Machine-learning estimates, not calculations

formula, theory, remark, work of separation [J/m²]
film of CuAu-I-type MnPt(110) on cubic PbSe(110), ML-estimated r²SCAN+rVV10, this method failed a lab check: work of separation, 1.4
film of body-centered cubic W(110) on tetragonal BaWO4(101), ML-estimated r²SCAN+rVV10, this method failed a lab check: work of separation, 0.7
film of face-centered cubic Pt(110) on rhombohedral KLaO2(10-14), ML-estimated r²SCAN+rVV10, this method failed a lab check: work of separation, 1.5
film of tetragonal ThOSe(001) on tetragonal SrO2(001), ML-estimated r²SCAN+rVV10, -, 0.4
film of cubic TiC(100) on rhombohedral Pt3Te4(0001), ML-estimated r²SCAN+rVV10, -, 0.6
film of tetragonal Hf2Ge(112) on TiO2(101) (I41/amd), ML-estimated r²SCAN+rVV10, this method failed a lab check: work of separation, 2.2
film of full-Heusler Co2FeAl(111) on hexagonal WSe2(0001), ML-estimated r²SCAN+rVV10, this method failed a lab check: work of separation, 1
I4/mcm Hf2Si(101) on Fm-3m SrS(100), ML-estimated r²SCAN+rVV10, this method failed a lab check: work of separation, 1.3
film of hexagonal Zr(0001) on monoclinic CoGe(100), ML-estimated r²SCAN+rVV10, -, 4.3
film of tetragonal NbPd3(112) on tetragonal TiAl(001), ML-estimated r²SCAN+rVV10, -, 4.5
Au(001) on B-ended ZrB2(0001) (aluminium diboride structure), ML-estimated r²SCAN+rVV10, "this method has passed no lab check, and failed one on pairs that react", 3.1
film of cubic Ge(110) on orthorhombic InS(010), ML-estimated r²SCAN+rVV10, -, 1.4
film of cubic TiRu(100) on orthorhombic V3B4(001), ML-estimated r²SCAN+rVV10, -, 7.1
film of tetragonal HfSiS(001) on tetragonal SrMoO4(001), ML-estimated r²SCAN+rVV10, this method failed a lab check: work of separation, 0.4
film of hexagonal AuSn(0001) on cubic CaTe(100), ML-estimated r²SCAN+rVV10, this method failed a lab check: work of separation, 0.9
film of fcc Cu(111) on orthorhombic Ir2Si(010), ML-estimated r²SCAN+rVV10, -, 3.7
Ga(010)/Ti2N(110) interface, ML-estimated r²SCAN+rVV10, "this method has passed no lab check, and failed one on pairs that react", 3.3
Pd(111)/TeO2(101) interface, ML-estimated r²SCAN+rVV10, this method failed a lab check: a work of adhesion's change between two substrates, 1.1
film of hcp Er(0001) on orthorhombic RuSb2(010), ML-estimated r²SCAN+rVV10, this method failed a lab check: work of separation, 2.8
film of tetragonal CoGa3(100) on body-centered cubic W(100), ML-estimated r²SCAN+rVV10, -, 4.5
film of orthorhombic Ca2Ge(001) on rhombohedral RbSmS2(11-20), ML-estimated r²SCAN+rVV10, -, 1
film of hexagonal AuSn(10-10) on orthorhombic Bi2TeO6(110), ML-estimated r²SCAN+rVV10, this method failed a lab check: work of separation, 1.6
film of cubic PbF2(110) on cubic Ge(100), ML-estimated r²SCAN+rVV10, -, 0.5
P6/mmm YCo5(10-10) on R-3c Zr3O(11-23), ML-estimated r²SCAN+rVV10, -, 5
film of fcc Cu(100) on orthorhombic Sr3P4(110), ML-estimated r²SCAN+rVV10, this method failed a lab check: work of separation, 1.4
film of tetragonal Ta3B2(100) on tetragonal Sn(110), ML-estimated r²SCAN+rVV10, -, 2.9
film of tetragonal PbTiO3(100) on trigonal SrZn2P2(10-11), ML-estimated r²SCAN+rVV10, -, 1.2
film of hexagonal CdSe(10-10) on orthorhombic AlO2H(100), ML-estimated r²SCAN+rVV10, -, 0.3
Pm-3m Sr3SnO(100) on Pnna GeAsSe(001), ML-estimated r²SCAN+rVV10, this method failed a lab check: work of separation, 1.3
film of cubic Ge(100) on cubic AlP(100), ML-estimated r²SCAN+rVV10, -, 1.6
film of hexagonal WN(0001) on cubic YMg(100), ML-estimated r²SCAN+rVV10, -, 5.3
film of cubic Yb(111) on hexagonal Hf(10-11), ML-estimated r²SCAN+rVV10, -, 2.3